# Values estimated by a neural network for known or invented materials (not first-principles results)

When Ti$_{6}$Sn$_{4}$HBrO$_{16}$ (Cmc2$_{1}$) is calculated with ML-r2SCAN+rVV10, the hole effective mass is 3.6 m_0.
We ran ML-DFT-r2SCAN on SiClF3 (P1) and found that its r2SCAN-calculated ε$_{inf}$ is 1.95.
When LiCuS (Pnma) is calculated with ML-DFT-HSE06, the optical dielectric constant is 5.77.
When Ge on Te's site in CdGe5Te6 (Cm) (in the growth that favours it most) is calculated with ML-r2SCAN+rVV10 with HSE06 band edges (remark: further charges may be stable), the defect formation energy with E$_{F}$ halfway between the VBM and CBM is 0.80 eV.
We ran ML-r2SCAN with HSE06's shift on As$_{0.54}$Te$_{0.24}$Se$_{0.22}$ glass (remark: a learned potential made the glass; this method failed a lab check) and found that its predicted band gap energy by the Tauc method is 0.93 eV.
When Si$_{4}$AuAgN$_{2}$ (R3m) is calculated with ML-DFT-r2SCAN, the plasma energy ħω_p is 2.88 eV.
We ran ML-DFT-HSE06 on the (12-32) surface of Mg3In2Se6 (R3) (from the bulk band edges) and found that its E$_{vac}$ − E$_{VBM}$ is 6.53 eV.
We ran ML-r2SCAN+rVV10 on Na$_{3}$Cu$_{8}$Sb$_{3}$Ru$_{2}$S$_{15}$ (P$\bar{1}$) and found that its E$_{form}$ is -0.49 eV per atom.